Within ML-r2SCAN+rVV10, glassy (B₂O₃)₀.₃₂₅(SiO₂)₀.₄₁₁(ZnO)₀.₂₆₅ (remark: a learned potential made the glass) is found to have an energy of formation of -2.51 eV per atom.